Estimates, from a fitted model

Caption: Mg0.98Zn0.02O2H2 unit cell. ML-estimated elastic constant C33: 57 gigapascals.